Sample: CH6NTeCl3 (No. 7). Known ML-estimated electron affinity: 2.54 eV.